Values estimated by a neural network for materials that may not exist:

compound & symmetry & functional & predicted band-gap energy [eV] \\
\hline
Ca3C2 & P-3m1 & ML-r2SCAN+rVV10 & 0.00 \\